A machine-learned model estimated all of the following values to approximate the stated functional; they are not calculations or measurements. Some random noise has been added.

Our ML-estimated HSE06 estimate of the binding energy (cost of moving the two defects far apart, all species neutral) for one S atom in place of a host Ge atom and Ga at a site normally held by Si in adjacent positions in the SiGe, ordered as zinc blende (the real alloy is random) lattice is 1.8 eV.
With exchange and correlation described by ML-estimated r2SCAN, the dopant segregation energy (positive if the dopant prefers the semiconductor interior to every interface site) for an interstitial Ta atom where Ga meets SiGe(001) (remark: an idealized interface) is -1.70 eV.
For Se at a site normally held by Si at the plane of contact between NiGe and SiGe(110) (remark: an idealized interface), the interfacial segregation energy (energy at the preferred interface site, taking the semiconductor interior as zero) expected from ML-estimated r2SCAN is about -1.90 eV.
The ML-estimated r2SCAN result for the segregation energy (negative when the best interface site is more stable than a site inside the semiconductor) of one In atom in place of a host Si atom at the interface of Cr (bcc) on SiGe(110) (remark: an idealized interface) is about -1.2 eV.
